Rough figures, taken from calculations and perturbed at random

silicon (Si), Sn–Te complex (SnSi–TeSi) | approximate HSE06 hybrid DFT | complex binding energy (Sn$_{\mathrm{Si}}^{×}$ + Te$_{\mathrm{Si}}^{×}$ -> (Sn$_{\mathrm{Si}}$-Te$_{\mathrm{Si}}$)$^{×}$, > 0 is attractive): 0.31 eV
aluminum nitride (AlN), Ti–Zr complex (TiAl–ZrAl) | approximate HSE06 hybrid DFT | complex binding energy (Ti$_{\mathrm{Al}}^{×}$ + Zr$_{\mathrm{Al}}^{•}$ -> (Ti$_{\mathrm{Al}}$-Zr$_{\mathrm{Al}}$)$^{•}$, > 0 is attractive): 0.54 eV
baddeleyite-type hafnia, Mg–Sr complex (MgHf–SrHf) | approximate HSE06 hybrid DFT (remark: the host may rearrange around Mg_Hf–Sr_Hf(0); the host may rearrange around Sr_Hf(0)) | complex binding energy (neutral pair from neutral constituents, > 0 is attractive): 1.37 eV
magnesium oxide (MgO), Ga–H complex (Ga$_{\mathrm{Mg}}$–H$_{\mathrm{i}}$) | approximate HSE06 hybrid DFT | complex binding energy (n-type limit, E$_F$ = E$_c$, > 0 is attractive): -0.05 eV